At the ML-r2SCAN level, orthorhombic PdSi2 [Cmce, orthorhombic] shows a predicted electronic band gap of 0.00 eV.
At the ML-r2SCAN level, Ag and Pd on each other's sites in tetragonal Sc4PdAg3 [P4/mmm, tetragonal] (charge: 0) shows a site-exchange energy for two neighboring atoms of -0.02 eV.
At the ML-r2SCAN+rVV10 level, orthorhombic ordered FrBr0.8Cl0.2 [Immm, orthorhombic] shows an effective mass of electrons of 0.35 m₀.
At the ML-r2SCAN+U level, serrabrancaite (MnPO4·H2O) shows a B_0 of 71 GPa.
According to ML-r2SCAN with HSE06 band edges, TaNi2 on SiGe(110) (remark: this method failed a lab check) has a Schottky barrier to the conduction band of 0.65 eV.
At the ML-r2SCAN+rVV10 with HSE06 band edges level, Pm-3m TmAu(100) on F-43m InAs(110) (remark: this method failed a lab check; 4f levels left out) shows a Schottky barrier to the conduction band of -0.44 eV.
At the ML-r2SCAN level, a (131) slab of orthorhombic ScFe5Ga4 [Amm2, orthorhombic] shows an E_surf of 1.59 J/m2.
At the ML-r2SCAN+rVV10 level, Cu and Mg on each other's sites in MgCuSe2 [P-4m2] (charge: 0) shows a site-exchange energy for two neighboring atoms of 0.04 eV.
According to ML-r2SCAN+rVV10 with HSE06 band edges, P6/mmm YSi2(10-11) on F-43m ZnS(110) (remark: this method failed a lab check) has a Schottky barrier to the conduction band of 1.42 eV.
According to ML-r2SCAN, triclinic Lu(ClO4)3·3H2O [P-1, triclinic] has an enthalpy of formation of -0.74 eV/atom.
At the ML-r2SCAN with HSE06's shift level, non-crystalline As27Ag8Se65 (remark: a learned potential made the glass; this method failed a lab check) shows a predicted E_Tauc of 1.24 eV.
According to ML-r2SCAN+rVV10, tetragonal ordered Ba0.5Sr0.5AsSe3 [P4_2/mnm, tetragonal] (remark: without LO-TO splitting) has a maximum zone-center phonon frequency (no LO-TO splitting) of 300 cm^-1.
At the ML-r2SCAN level, CsScMo2O8 [P-3m1] shows a modulus of elasticity in shear of 18.3 GPa.
According to ML-r2SCAN+rVV10, non-crystalline 51.5Nb2O5–48.5HfO2 (mol%) (remark: a learned potential made the glass) has a formation energy of -3.10 eV/atom.
At the ML-HSE06 with spin–orbit coupling level, the interface of Hg0.1875Zn0.75Cd0.0625Te with InAlP (In fraction 0.5), coherently strained to (001)-oriented GaAs0.6875P0.3125 (remark: this method failed a lab check) shows a ΔE_v (Hg0.1875Zn0.75Cd0.0625Te relative to In0.5Al0.5P) of 1.31 eV.
At the ML-r2SCAN level, a (120) slab of tetragonal Ti5As4 [I4/m, tetragonal] shows an E_vac − E_F of 4.04 eV.